Machine-learning estimates, not calculations

α-aluminum(III) oxide (#167), Sn-for-Al substitution adjacent to a Cl-for-O substitution by estimated HSE (remark: shallow levels aren't counted) -> (2+/0) defect level above the top of the valence band 5.12 eV
HfZrO4 (hafnium zirconate) (#7), Mg-for-Zr substitution adjacent to a La-for-Zr substitution, alloy in an ordered configuration by surrogate HSE -> binding energy E_b for La_Zr^- + Mg_Zr^+ -> (La_Zr-Mg_Zr)^0 (isolated defects minus complex) 1.21 eV
zircon-type hafnium(IV) silicate, Sr-for-Si substitution adjacent to a Na-for-Si substitution by estimated HSE -> binding energy E_b for Fermi level at the conduction band minimum (isolated defects minus complex) -1.44 eV
SnO (P4/nmm), W migration by the interstitial mechanism, tetragonal, charge +6 by ML-estimated r²SCAN -> migration barrier 1.56 eV
elemental silicon-I, Mn in an interstitial position adjacent to H in an interstitial position by ML-HSE -> binding energy E_b for H_i^0 + Mn_i^+ -> (H_i-Mn_i)^+ (isolated defects minus complex) 1.93 eV
zincblende gallium monoarsenide, Si-for-Ga substitution adjacent to a F-for-As substitution by estimated HSE -> binding energy E_b for F_As^2+ + Si_Ga^+ -> (F_As-Si_Ga)^3+ (isolated defects minus complex) -0.27 eV
β-trisilicon tetranitride, Si vacancy adjacent to a Ga-for-Si substitution by estimated HSE (remark: shallow levels aren't counted) -> acceptor ionization energy (0/-) 1.14 eV
α-quartz silicon(IV) oxide (#154), F in an interstitial position adjacent to an Y-for-Si substitution by ML-estimated HSE -> binding energy E_b for Y_Si^+ + F_i^+ -> (Y_Si-F_i)^2+ (isolated defects minus complex) 1.09 eV
C (carbon) (#227), vacancy-mediated Ca diffusion on the C sublattice, diamond-cubic, 2- charge state by estimated r²SCAN -> migration barrier 8.34 eV
baddeleyite (zirconium(IV) oxide), Ga-for-Zr substitution adjacent to an Ag-for-Zr substitution by surrogate HSE (remark: shallow levels aren't counted) -> acceptor ionization energy (0/-) 0.99 eV
zircon (ZrSiO4), O-on-Si antisite adjacent to a Be-for-Zr substitution by estimated HSE -> binding energy E_b for Be_Zr^2- + O_Si^0 -> (Be_Zr-O_Si)^2- (isolated defects minus complex) 0.72 eV
InGaZnO4 (indium gallium zinc oxide) (#10), vanadium in an interstitial position adjacent to the O self-interstitial, alloy in an ordered configuration by ML-estimated HSE -> binding energy E_b for Fermi level at the conduction band minimum (isolated defects minus complex) 1.65 eV